Formula  Symmetry  Theory  Result
Rh(111) on Ti-terminated Ti2AlN(0001)  -  ML-r2SCAN+rVV10  interfacial separation 2.15 Å
Co3AuSb12  R-3  ML-r2SCAN+rVV10  lowest plasma frequency ωp 2.18 eV